Learned estimates of DFT results for known or invented materials (not first-principles results)

[an ML model of the study of adsorption in HSE06 (starting from r2SCAN's structures)] orthorhombic Cu1 Li1 Na2 Te2 [Ibam, #72], (101) surface: adsorption energy of H by HSE06 = 1.13 eV
[ML-RPBE] orthorhombic Ga3 Ge3 Na1 Ni33 Zn24 [Cmm2, #35], (001) surface: adsorption energy of CO by RPBE = -1.40 eV
[ML-RPBE] Mg4Sc6Cd2Ge3 [P2/m], (013) surface: adsorption energy of N by RPBE = -2.21 eV
[an ML model of the study of adsorption in HSE06 (starting from r2SCAN+rVV10's structures)] monoclinic Cd1 Li2 Po2 S2 Sn1 [C2, #5], (100) surface: adsorption energy of CO by HSE06 = -0.16 eV